Ba2Mg5Ga3 (Ibam) by ML-r2SCAN -> reflectance at 650 nm 53.7 %
Ba2Au4SnGe3 (P-4m2) by ML-r2SCAN -> reflectance at 650 nm 52.8 %